Neural-network predictions for known or invented materials (not simulated directly)

When AlCs3Se3 (space group P2_1/c, No. 14) is calculated with ML-r2SCAN+rVV10 (remark: without LO-TO splitting), the highest optical phonon frequency at Γ is 385 cm⁻¹.